Surrogate-model predictions for real and hypothetical materials (not first-principles results)

Calculations on the a-HfSiO$_{4}$–Nb$_{3}$Mg interface, with 2 interfacial O atoms per nm² with ML-r²SCAN (remark: a learned potential made the glass) yield an unrelaxed work of separation of 1.89 J m⁻².
Calculations on the a-Al$_{2}$O$_{3}$–crystalline TaNb interface, with 4.5 interfacial O atoms per nm² with ML-r²SCAN (remark: a learned potential made the glass) yield an unrelaxed work of separation of 2.19 J m⁻².